Surrogate-model predictions

{"compound": "SiC", "space_group": "P63mc", "system": "In hopping via vacancies, 4H, on Si's site, paired with a vacancy of Si, charge 0", "method": "ML-r2SCAN", "migration energy [eV]": 5.74}
{"compound": "ZnTe", "space_group": "F-43m", "system": "W migration by the interstitial mechanism, zinc-blende, charge 0", "method": "estimated r2SCAN", "hopping barrier for long-range diffusion [eV]": 1.03}
{"compound": "θ-Al2O3", "system": "Se on the O site paired with a O vacancy carrying total charge +2", "method": "ML-predicted HSE06", "migration barrier [eV]": 2.56}
{"compound": "GaN", "space_group": "P63mc", "system": "interstitial O diffusion, wurtzite, charge -2", "method": "ML-r2SCAN", "energy barrier for diffusion (excluding formation) [eV]": 1.74}
{"compound": "HfO2", "space_group": "Pca21", "system": "Se migration by the vacancy mechanism, polar orthorhombic, on O's site, paired with a vacancy of O, charge 0", "method": "ML-r2SCAN", "kinetic barrier to long-range diffusion [eV]": 2.96}
{"compound": "LaAlO3", "system": "Au interstitial, q = +1, rhombohedral", "method": "ML-predicted HSE06", "activation energy for migration [eV]": 1.12}
{"compound": "ZrO2", "space_group": "P21/c", "system": "0 state of Te_O bound to a nearest-neighbour O vacancy, monoclinic", "method": "estimated HSE06", "migration barrier [eV]": 3.15}
{"compound": "β-Ga2O3", "system": "vacancy-assisted Li on Ga sites (with V_Ga) with charge -5", "method": "ML-estimated HSE06", "diffusion barrier [eV]": 1.61}
{"compound": "rhombohedral YOF", "system": "Fe on the Y site paired with a Y vacancy, q = -4", "method": "ML-estimated r2SCAN", "migration barrier [eV]": 2.71}
{"compound": "SrTiO3", "space_group": "I4/mcm", "system": "interstitial As with charge +5, tetragonal", "method": "surrogate HSE06", "migration barrier [eV]": 1.93}
{"compound": "hcp Co", "system": "P(Co) diffusing via V(Co)", "method": "ML-predicted r2SCAN", "long-range migration barrier [eV]": 0.86}
{"compound": "Ge", "space_group": "Fd-3m", "system": "I migration by the vacancy mechanism, diamond-cubic, on Ge's site, paired with a vacancy of Ge, charge -1", "method": "surrogate r2SCAN", "kinetic barrier to long-range diffusion [eV]": 1.4}